Approximate values from a learned model for materials that may not exist (not calculations):

formula  space group  functional  result
MoYCa$_{2}$O$_{5}$N  Cmc2$_{1}$  ML-r2SCAN  effective hole mass 6.6 mₑ
LiPbUS4  Imma  ML-r²SCAN+rVV10  effective hole mass 1.19 mₑ
CuBiTe$_{3}$  Pnma  ML-r2SCAN  effective hole mass 0.62 mₑ
NbCaCsO$_{4}$  P2$_{1}$/m  ML-r2SCAN  effective hole mass 6.7 mₑ
NiPb$_{3}$F$_{8}$  Pm$\bar{3}$m  ML-r2SCAN  effective hole mass 5.3 mₑ
PuAl$_{2}$O$_{6}$  Immm  ML-r2SCAN  effective hole mass 2.19 mₑ
Ru$_{3}$SnBa$_{4}$O$_{12}$  R$\bar{3}$m  ML-r2SCAN  effective hole mass 5.8 mₑ
Ti$_{2}$Zn$_{2}$SrO$_{7}$  Imm2  ML-r2SCAN  effective hole mass 2.12 mₑ
C$_{14}$H$_{7}$F$_{4}$NO  P$\bar{1}$  ML-r²SCAN+rVV10  effective hole mass 7.9 mₑ
GdKO$_{2}$  R$\bar{3}$m  ML-r2SCAN  effective hole mass 3.03 mₑ
LiCd2InS4  P1  ML-r²SCAN, averaged at 300 K, over all directions  direction-averaged hole mass 1.10 mₑ
SnBa$_{2}$B$_{6}$O$_{12}$  R$\bar{3}$  ML-r2SCAN  effective hole mass 2.57 mₑ
La2Pr2Ta3PO16  P-3  ML-r²SCAN+U  effective hole mass 4.5 mₑ
Sc2OCl8  P4mm  ML-r²SCAN+U+rVV10  effective hole mass 3.4 mₑ
InNa$_{3}$H$_{6}$  P2$_{1}$/c  ML-r2SCAN  effective hole mass 1.50 mₑ
AuLaOS  Cmme  ML-r2SCAN  effective hole mass 0.47 mₑ
SrNbSi2O7  Cm  ML-r2SCAN  effective hole mass 13.1 mₑ
Cu$_{3}$Mn$_{3}$Mg$_{3}$Y$_{7}$Te$_{18}$  Pna2$_{1}$  ML-r2SCAN  effective hole mass 1.21 mₑ
Ca$_{4}$Ge$_{2}$O$_{7}$F$_{2}$  P2$_{1}$/c  ML-r2SCAN  effective hole mass 10.1 mₑ
Ba$_{7}$PtGa$_{6}$O$_{18}$  P4/m  ML-r2SCAN  effective hole mass 8.4 mₑ
Na$_{2}$Sr$_{3}$B$_{5}$O$_{18}$S$_{2}$H$_{2}$Cl  C2/c  ML-r2SCAN  effective hole mass 15.6 mₑ
CsVO$_{5}$PCl  P4/nmm  ML-r²SCAN+U  effective hole mass 4.1 mₑ
CrAg$_{2}$Cl$_{5}$  C2  ML-r²SCAN+rVV10  effective hole mass 2.30 mₑ
AgRb$_{3}$Se$_{2}$  R$\bar{3}$c  ML-r²SCAN+rVV10  effective hole mass 8.7 mₑ